Learned estimates of DFT results:

[ML-r2SCAN+rVV10 with HSE06 band edges] cubic K₂O(111) deposited on tetragonal ZrO₂(101), lattice match 2: ΔEv (K₂O relative to ZrO₂) = 4.69 eV